# Output of a DFT surrogate for materials that may not exist (not calculations)

Crystal; Theory; Remark; Volumetric mass density [g/cm^3]
glassy Co–Ta–P (44 at.% Co, 15 at.% Ta and 41 at.% P); ML-r²SCAN; a learned potential made the glass; 8.75
glassy Ag–Si–S (24 at.% Ag, 32 at.% Si and 44 at.% S); ML-r²SCAN+rVV10; a learned potential made the glass; 3.88